ML estimates for possibly hypothetical materials (not first-principles results)

Task: estimate the ML-r2SCAN result for rhombohedral I6O18Rb2Te in R-3 (at 300 K).
Answer: median MFP of heat-carrying phonons 14 nm